# Predictions of a model fitted to DFT for real and hypothetical materials (not simulated directly)

a stack with Bi oxide between amorphous SiO₂ and amorphous HfO₂ at a coverage of 10.9×10¹⁴ cations/cm² was studied in ML-r²SCAN (remark: a learned potential made the glass; this method failed a lab check; the HfO2 is largely crystalline), where its shift in threshold voltage equals -0.72 V.

Within ML-r²SCAN, amorphous SiO2/HfO2 with an oxide layer of 75% Y and 25% Te (remark: a learned potential made the glass; this method failed a lab check; the HfO2 is largely crystalline) is found to have a shift in threshold voltage of -0.43 V.

amorphous SiO2/HfO2 with an oxide layer of Cs, at 3.6×10¹⁴ cations/cm² was studied in ML-r²SCAN (remark: a learned potential made the glass; this method failed a lab check; the HfO2 is largely crystalline), where its shift in threshold voltage equals -2.19 V.

Within ML-r²SCAN, amorphous SiO₂/HfO₂ with a mixed-oxide dipole layer (75% W, 25% Na) (remark: a learned potential made the glass; this method failed a lab check; the HfO2 is largely crystalline) is found to have a shift in threshold voltage of -0.67 V.

amorphous SiO2/HfO2 with an oxide layer of 75% Nb and 25% Ti was studied in ML-r²SCAN (remark: a learned potential made the glass; this method failed a lab check; the HfO2 is largely crystalline), where its shift in threshold voltage equals -0.20 V.

amorphous SiO₂/HfO₂ with a mixed-oxide dipole layer (75% Al, 25% Ge) was studied in ML-r²SCAN (remark: a learned potential made the glass; this method failed a lab check; the HfO2 is largely crystalline), where its shift in threshold voltage equals 0.18 V.

amorphous SiO₂/HfO₂ with a mixed-oxide dipole layer (75% V, 25% B) was studied in ML-r²SCAN (remark: a learned potential made the glass; this method failed a lab check; the HfO2 is largely crystalline), where its shift in threshold voltage equals -0.21 V.

amorphous SiO2/HfO2 with an oxide layer of 75% Ta and 25% Y was studied in ML-r²SCAN (remark: a learned potential made the glass; this method failed a lab check; the HfO2 is largely crystalline), where its shift in threshold voltage equals -0.17 V.

Within ML-r²SCAN, amorphous SiO2/HfO2 with an oxide layer of 50% Al and 50% Y (remark: a learned potential made the glass; this method failed a lab check; the HfO2 is largely crystalline) is found to have a shift in threshold voltage of -0.17 V.

amorphous SiO2/HfO2 with an oxide layer of 75% Al and 25% P was studied in ML-r²SCAN (remark: a learned potential made the glass; this method failed a lab check; the HfO2 is largely crystalline), where its shift in threshold voltage equals 0.06 V.

amorphous SiO₂/HfO₂ with a mixed-oxide dipole layer (50% Be, 50% Nd) was studied in ML-r²SCAN (remark: a learned potential made the glass; this method failed a lab check; the HfO2 is largely crystalline), where its shift in threshold voltage equals -0.31 V.

amorphous SiO2/HfO2 with an oxide layer of 75% Th and 25% La was studied in ML-r²SCAN (remark: a learned potential made the glass; this method failed a lab check; the HfO2 is largely crystalline), where its shift in threshold voltage equals -0.46 V.